| compound | functional | remark | n-type Schottky barrier height [eV] |
|---|---|---|---|
| Pm-3m ZrRh3(100) on F-43m InP(110) | ML-r2SCAN+rVV10 with HSE06 band edges | this method failed a lab check | 0.40 |
| 1T-PdTe₂(0001) on InSe(0001) (P-6m2) | ML-r2SCAN+rVV10 with HSE06 band edges | this method failed a lab check | 0.16 |
| orthorhombic AuSn₄(010) on orthorhombic SrSnO₃(010) | ML-r2SCAN+rVV10 with HSE06 band edges | this method failed a lab check | 0.51 |
| Fm-3m Al(110) on Ia-3d Y3Al5O12(110) | ML-r2SCAN+rVV10 with HSE06 band edges | this method failed a lab check | 1.52 |
| cubic AcH₂(111) on rhombohedral KLaTe₂(10-14) | ML-r2SCAN+rVV10 with HSE06 band edges | this method failed a lab check | 0.08 |
| fcc Au(111) on β-TeO₃(11-20) | ML-r2SCAN+rVV10 with HSE06 band edges | this method failed a lab check | 0.02 |
| rhombohedral LiPb(01-12) on zinc-blende AlSb(110) | ML-r2SCAN+rVV10 with HSE06 band edges | this method failed a lab check | 0.99 |
| bcc W(110) on orthorhombic In₄Se₃(010) | ML-r2SCAN+rVV10 with HSE06 band edges | this method failed a lab check | 0.12 |
| monoclinic Pt₅Se₄(001) on tetragonal FeGa₃(111) | ML-r2SCAN+rVV10 with HSE06 band edges | this method failed a lab check | 0.42 |
| P63/mmc Ho(0001) on P63cm YInO3(11-20) | ML-r2SCAN+rVV10 with HSE06 band edges | this method failed a lab check; 4f levels left out | -0.03 |
| orthorhombic TiSi(001) on trigonal MgBr₂(0001) | ML-r2SCAN+rVV10 with HSE06 band edges | this method failed a lab check | 0.89 |
| cubic LaNi₂(110) on cubic SrS(100) | ML-r2SCAN+rVV10 with HSE06 band edges | this method failed a lab check | 0.44 |
| orthorhombic YGe(010) on rhombohedral RbNdSe₂(10-14) | ML-r2SCAN+rVV10 with HSE06 band edges | this method failed a lab check; 4f levels left out | 0.28 |
| β′-TaRu(110) on orthorhombic Ca₂Ge(100) | ML-r2SCAN+rVV10 with HSE06 band edges | this method failed a lab check | 0.23 |
| cubic TbHg(110) on cuprite Cu₂O(111) | ML-r2SCAN+rVV10 with HSE06 band edges | this method failed a lab check; 4f levels left out | 0.57 |
| fcc Cu(111) on Lu₂O₂Se(0001) (P-3m1) | ML-r2SCAN+rVV10 with HSE06 band edges | this method failed a lab check | 1.62 |